crystal, space group, functional, remark, top optical phonon [cm-1]
rhombohedral NiHf(PO4)2, R3, ML-r2SCAN+U, without LO-TO splitting, 1202